ScTaON glass (28.7 at.% Sc, 10.6 at.% Ta, 43.1 at.% O and 17.6 at.% N) / ML-r2SCAN meta-GGA (remark: a learned potential made the glass) / formation energy -2.67 eV per atom
rhombohedral ordered Ga1.5Al0.5O3 [R-3], oxygen vacancy diffusion, ion charge: -2, path: the easiest / ML-HSE06 on a learned potential's paths / migration barrier E_m 1.38 eV
cubic SiNi15Ag3P2 [Pm-3m], (1 0 0) facet / ML-r2SCAN meta-GGA / energy of adsorption of OOH (r²SCAN meta-GGA) 3.00 eV
a-Be0.5Dy0.5O0.76N0.33/4H-SiC interface / ML-r2SCAN with hybrid band edges (remark: a learned potential made the glass; this method failed a lab check; 4f levels left out) / E_c(insulator) - E_c(semiconductor) 0.27 eV
ML MoSe2/CoSi2(111) / ML-r2SCAN+rVV10 / work per unit area to rigidly separate the interface 0.40 J/m²
hexagonal KHg2O2I [P6222], at 300 K / ML-r2SCAN+rVV10 / lattice thermal conductivity without isotope scattering 1.03 W/(m K)
amorphous Ti7Te88Se5 / ML-r2SCAN with HSE06's shift (remark: a learned potential made the glass; this method failed a lab check) / predicted optical band gap E_g from the Tauc plot 0.55 eV
orthorhombic YGe3(010) grown on orthorhombic SrHfO3(010) / ML-r2SCAN+rVV10 (remark: this method failed a lab check) / separation work 1.90 J/m²
monoclinic Ta2Nb5Ni6 [P21/m] / ML-r2SCAN meta-GGA / bulk elastic modulus 214 GPa
cubic MnPd3 [Pm-3m], (1 0 0) facet / ML-r2SCAN meta-GGA / γ_surf 1.73 J/m²
orthorhombic CsBi2VO6 [Pca21], Vac_{O} center / ML-HSE06 hybrid DFT (remark: further charges may be stable) / donor level (0/+1) above E_v 3.36 eV
PbHf0.75Zr0.25O3/SrSnO3 heterostructure, coherently strained to (001)-oriented KNbO3 / an ML model of a dielectric-dependent hybrid+SOC (remark: this method failed a lab check) / E_c(second layer) - E_c(first layer) 0.01 eV